These calculated values have been blurred a little, so none is exact.

The short answer is that the approximate DFT-r2SCAN energy with respect to the main interfacial site when replacing Si in the silicon interior for Sb in place of Si at the interface of GaP on Si(001) (1.69×10¹⁴ per cm²) is -0.10 eV.
According to approximate DFT-r2SCAN, the highest TS energy among impurity hops for migration of the Ge(Al)–V(Al) pair in corundum Al₂O₃ (q=-2) equals about 1.92 eV.
Our approximate DFT-r2SCAN estimate of the (+1/0) donor level above the valence band for Mg replacing Si adjacent to a H interstitial defect in α-quartz SiO₂ (remark: the host may rearrange around Mg_Si–H_i(+1)) is about -0.29 eV.
For the C-doped Mo Σ3(111) grain boundary (interstitial site 1), the grain boundary segregation energy per defect expected from approximate LDA (VASP, on a learned potential's structure, mesh ang: 32) is about -2.7 eV.
Turning to diffusion of interstitial Ar in θ-Al₂O₃ (q=0), the approximate DFT-r2SCAN upper bound on the 3D migration barrier amounts to about 3.2 eV.
[approximate DFT-HSE06] The (-1/-2) double acceptor level below the conduction band for C on O's site next to Zr on Si's site in α-quartz SiO2 (P3221) (remark: C_O–Zr_Si(-1) has rearranged away from the named sites; C_O–Zr_Si(-2) has rearranged away from the named sites) is 3.1 eV.
